InGaAs (In content 75%)–InGaSb (In content 18.75%) heterointerface, strained to AlAs0.25Sb0.75 (001) | ML-HSE06 with spin–orbit coupling | estimated band gap of the second layer: 0.460 eV